Estimates, from a fitted model

For each compound: ML-estimated melting point T_m [K]; ML-estimated heat of formation [eV/at.]; ML-estimated volume per atom [Å³]; ML-estimated Debye temperature [K]; ML-estimated thermal conductivity [W/m·K]
hexagonal Re3SmSi2 (space group P6/mmm, No. 191), 2443 -0.43 16.53 320 10
Mn2Ti2Hf2SiO13, 1776 -3.12 11.32 490 2.3
tetragonal ClF5 (space group I4/m, No. 87), 175 -0.72 14.86 190 1.2
CsSZrN, 1542 -1.58 23.9 238 2.1
Mg3Zr5, 1375 -0.06 23.0 310 15
Ge0.52Sn0.48, 753 0.00 28.0 271 17
Fe2Cu, 1344 0.09 12.05 381 57
ordered Mg0.5Hg0.5O, 1520 -1.74 13.09 281 6.9
Co9Ru8Yb26, 943 -0.22 22.9 164 1.4
TmSb2, 1530 -0.77 26.4 216 12
Dy2Si5Pd3, 1659 -0.84 16.64 369 13
MoCa2BaN4, 1759 -1.07 17.09 366 2.9
Cu2In9K, 595 -0.11 24.7 185 33
Li2K4O3, 1003 -1.52 17.40 337 2.3
Cu10Ti2Ho, 1245 -0.13 13.64 327 23
SnB2O4, 1101 -2.29 10.59 502 5.2